A fitted model's guesses for known or invented materials.

With ML-r2SCAN+rVV10, we obtain for lithium zirconium nitride [P1̄] a conduction-band effective mass of 0.8 m_0.
Calculations on Ge₂SeS [P2₁/m] with ML-HSE06 with spin-orbit coupling where it matters, over all directions yield a conduction-band effective mass of 0.4 m_0.
Calculations on K2HfWO6 [C2/c] with ML-r2SCAN+rVV10 yield a conduction-band effective mass of 1.2 m_0.
With ML-r2SCAN+U, we obtain for Cd₃Mn₄YBO₁₄ [P2₁/c] a conduction-band effective mass of 1.3 m_0.
With ML-r2SCAN+rVV10, we obtain for CsHgAsSe3 [C2/m] a conduction-band effective mass of 0.5 m_0.
Calculations on GaCa₂SrP₃ [Pnma] with ML-r2SCAN yield a conduction-band effective mass of 0.4 m_0.
Calculations on Ta₂Ca₃O₈ [R3̄] with ML-r2SCAN yield a conduction-band effective mass of 2.7 m_0.
Calculations on ZrAg₃NaSe₄ [P4̄3m] with ML-r2SCAN+rVV10 yield a conduction-band effective mass of 0.3 m_0.
Calculations on Tm₄Si₂O₇Se₃ [C2/c] with ML-r2SCAN yield a conduction-band effective mass of 1.6 m_0.
Calculations on Li8Be3Sn2Se3S6 [Pnma] with ML-r2SCAN+rVV10 yield a conduction-band effective mass of 0.7 m_0.
Calculations on Ba2CdSe3 [Pnma] with ML-r2SCAN+rVV10 yield a conduction-band effective mass of 0.3 m_0.
Calculations on CuMgO₃H₃ [P2₁2₁2₁] with ML-r2SCAN+U yield a conduction-band effective mass of 1.1 m_0.